Surrogate-model predictions for possibly hypothetical materials

- ScTaSe2S2 in C2: ML-r²SCAN and r²SCAN+rVV10 total (electronic + ionic) dielectric constant 28
- CdCa3Ra2O10 in P1: ML-r2SCAN meta-GGA total (electronic + ionic) dielectric constant 14
- CuLi5F8 in R-3m: ML-r²SCAN+U and HSE06 total (electronic + ionic) dielectric constant 8
- Cu2LuDyO4 in R-3m: ML-r2SCAN meta-GGA total (electronic + ionic) dielectric constant 11